Compound, Symmetry, Theory, Opaque-surface solar absorptance α_sol [%]
MgPt6Sb4, P-6m2, ML-r²SCAN, 41.8
Ga3Cu2Rh, I4/mmm, ML-r²SCAN, 33.8
SrPd2Ga2, I4/mmm, ML-r²SCAN, 29.4
Zn4AuLa, Pmma, ML-r²SCAN, 36.9